| compound | functional | remark | Young's modulus [GPa] |
|---|---|---|---|
| amorphous As₀.₄₉Ga₀.₃₈Ge₀.₁₃ | ML-r²SCAN+rVV10 | a learned potential made the glass | 59 |
| amorphous Si40Co32Y28 oxynitride with 25% N | ML-r²SCAN+rVV10 | a learned potential made the glass | 108 |
| amorphous Al₀.₅₈Ta₀.₂₂La₀.₂Ox | ML-r²SCAN+rVV10 | a learned potential made the glass | 113 |
| amorphous Nb₀.₄Al₀.₂₆Si₀.₁₈K₀.₁₆Ox | ML-r²SCAN+rVV10 | a learned potential made the glass | 59 |
| amorphous H27B36O19N18 at 1.856 g/cm³ | ML-r²SCAN+rVV10 | a learned potential made the glass | 83 |
| a-Si0.67Al0.25B0.04Li0.04O0.9N0.6 | ML-r²SCAN+rVV10 | a learned potential made the glass | 146 |
| amorphous Sb41As31Se28 | ML-r²SCAN+rVV10 | a learned potential made the glass | 27 |
| amorphous Y88P8Si4 oxide | ML-r²SCAN+rVV10 | a learned potential made the glass | 108 |
| amorphous Si₀.₇₂Ta₀.₁₈H₀.₀₆N₀.₀₄ (ρ = 2.580 g/cm³) | ML-r²SCAN+rVV10 | a learned potential made the glass | 145 |
| amorphous Co₀.₅₇B₀.₃₆Ta₀.₀₇ | ML-r²SCAN | a learned potential made the glass; the modulus is about 15% above a fully relaxed glass's | 225 |
| amorphous Te₀.₅₉Ag₀.₂₆Se₀.₁₅ | ML-r²SCAN+rVV10 | a learned potential made the glass | 30 |
| amorphous Fe50Co32B18 | ML-r²SCAN | a learned potential made the glass; the modulus is about 15% above a fully relaxed glass's | 174 |
| amorphous aluminum zirconium oxynitride (Al₀.₇₂Zr₀.₂₈O₀.₂₉₈N₀.₈₉₅) | ML-r²SCAN+rVV10 | a learned potential made the glass | 186 |
| amorphous Hf₀.₄₇Y₀.₂₇Al₀.₂₆Ox | ML-r²SCAN+rVV10 | a learned potential made the glass | 139 |
| amorphous silicon calcium oxynitride (Si₀.₈₇Ca₀.₁₃O₁.₅₇₈N₀.₁₉₅) | ML-r²SCAN+rVV10 | a learned potential made the glass | 80 |
| amorphous Si₀.₅₂In₀.₄Al₀.₀₈Ox | ML-r²SCAN+rVV10 | a learned potential made the glass | 83 |
| amorphous Zr51Ni43K6 oxide | ML-r²SCAN+rVV10 | a learned potential made the glass | 118 |
| amorphous zinc indium tin oxide (In/(Zn+In+Sn) = 0.38, Sn/(Zn+In+Sn) = 0.09) | ML-r²SCAN+rVV10 | a learned potential made the glass | 104 |
| amorphous boron oxynitride (BO₁.₁₂₈N₀.₂₄₈) | ML-r²SCAN+rVV10 | a learned potential made the glass | 50 |
| amorphous Lu₀.₅₆Ta₀.₃Sb₀.₁₄ | ML-r²SCAN+rVV10 | a learned potential made the glass | 78 |
| amorphous Ge₀.₆₂Se₀.₂₉Te₀.₀₉ | ML-r²SCAN+rVV10 | a learned potential made the glass | 42 |
| amorphous Ti₀.₈₉Ba₀.₁₁Ox | ML-r²SCAN+rVV10 | a learned potential made the glass | 107 |
| amorphous tungsten scandium oxynitride (W₀.₈₆Sc₀.₁₄O₂.₀₂₉N₀.₅₀₇) | ML-r²SCAN+rVV10 | a learned potential made the glass | 64 |
| amorphous aluminum hafnium oxynitride (Al₀.₇₈Hf₀.₂₂O₀.₃₅₈N₀.₈₃₅) | ML-r²SCAN+rVV10 | a learned potential made the glass | 195 |